Throughout this document, values are a machine-learned model's estimates of what the named functional would produce, not calculations or measurements. Some random noise has been added.

For Bi on Ge's site next to S on Ge's site in diamond-cubic Ge (Fd-3m), the Eb (neutral defects, energy cost of separating the pair) at the ML-hybrid DFT (HSE06) level of theory is about 1.3 eV.
The short answer is that the ML-hybrid DFT (HSE06) complex binding energy for neutral defects (positive means attraction) for an Al–Cr defect pair (Al_{i}–Cr_{i}) in diamond cubic Si (Fd-3m) is 0.84 eV.
The ML-r2SCAN+rVV10 value of the relaxed work of separation (impurity left on the energetically preferred surface) for In(101) on Nb-ended aluminium diboride-type NbB2(0001) with 4.0e14 atoms/cm² of Ti where the two meet (remark: this method has passed no lab check, and failed one on pairs that react) is 3.6 J/m^2.
Estimated interface segregation energy (referenced to the dopant inside the semiconductor, negative if the best interface site attracts it) for a substitutional In atom located at the Si(001)/ZrRh3 (relaxed from COD 1539035) boundary (remark: an idealized interface) (ML-DFT (r2SCAN)): -1.7 eV.
When a film of Ca(001) on B-ended aluminium diboride-type ZrB2(0001) with 6.7 atoms of H per square nanometre at the interface (remark: this method has passed no lab check, and failed one on pairs that react) is treated with ML-r2SCAN+rVV10, the work of separation after relaxation is about 3.1 J/m^2.
The association energy (> 0 is attractive) for neutral defects for the Pt_N–Na_Si complex in sinoite (disilicon dinitride oxide), according to ML-hybrid DFT (HSE06), is 5.7 eV.
Checked the ML-r2SCAN+rVV10 relaxed work of separation (cost per unit area of detaching the film, with the impurity on the more favourable face) for TiN(001) bonded to rhombohedral trifluoride-type AlF3(01-12) with P at a dose of 6.2e14 cm^-2 in between (remark: this method failed a lab check: a work of adhesion's change between two substrates) and got 0.4 J/m^2.
If ML-DFT (r2SCAN) is used for the Sc interstitial at the buried interface of Nb3Pt-covered Si(001) (remark: an idealized interface), the resulting minimum segregation energy (interface minus semiconductor interior, at the most favourable site) is about -2.7 eV.
For one Na atom in an interstitial position at the boundary between Ge(001) and a film of amorphous PrYO3 (remark: an idealized interface; a learned potential made the glass), the solute segregation energy (energy with the dopant at its preferred interface site less that with it in the semiconductor) expected from ML-DFT (r2SCAN) is about -1.7 eV.
